Estimated by a model fitted to DFT

surrogate HSE06 predicts that the lithium–silicon complex ($\mathrm{Li_{i}}$–$\mathrm{Si_{Al}}$) in wurtzite aluminum nitride [P6$_{3}$mc] has a binding energy (positive if they attract) (Si_Al(+1) + Li_i(+1) → Si_Al–Li_i(+2)) of -0.57 eV.

ML-estimated HSE06 gives the sodium–carbon complex ($\mathrm{Na_{Hf}}$–$\mathrm{C_{O}}$) in baddeleyite-type hafnium dioxide a binding energy (positive if they attract) (C_O(+2) + Na_Hf(-3) → C_O–Na_Hf(-1)) of 2.51 eV.

surrogate HSE06 predicts that the zinc–indium complex ($\mathrm{Zn_{Si}}$–$\mathrm{In_{Si}}$) in diamond cubic silicon has a binding energy (positive if they attract) (In_Si(-1) + Zn_Si(0) → In_Si–Zn_Si(-1)) of 1.09 eV.

estimated HSE06 gives the magnesium–beryllium complex ($\mathrm{Mg_{In}}$–$\mathrm{Be_{In}}$) in bixbyite indium sesquioxide [Ia-3] (remark: shallow levels aren't counted) a transition level above valence band (+2/+1) of 0.27 eV.

ML-HSE06 predicts that B on Si's site next to Ge on C's site in 3C-SiC [F-43m] has a binding energy (positive if they attract) (Fermi level at mid-gap) of 1.1 eV.

ML-predicted HSE06 predicts that the phosphorus–barium complex ($\mathrm{P_{Si}}$–$\mathrm{Ba_{Si}}$) in quartz (silicon dioxide) [P3$_{2}$21] (remark: shallow levels aren't counted) has a transition level above valence band (0/-1) of 2.53 eV.

estimated r²SCAN gives diffusion of oxygen-site selenium via oxygen vacancies in monoclinic zirconium oxide [P2$_{1}$/c] (doubly negative) a migration barrier of 3.11 eV.

ML-estimated HSE06 predicts that the beryllium–titanium complex ($\mathrm{Be_{i}}$–$\mathrm{Ti_{Ga}}$) in wurtzite gallium(III) nitride has a binding energy (positive if they attract) (Ti_Ga(0) + Be_i(+2) + e⁻ → Ti_Ga–Be_i(+1)) of 0.68 eV.